# Properties predicted by machine learning for real and hypothetical materials (not simulated directly)

We ran ML-r2SCAN with HSE06's shift on amorphous Si68Ca32 oxynitride with 50% N (remark: a learned potential made the glass; this method failed a lab check) and found that its predicted Tauc gap is 5.02 eV.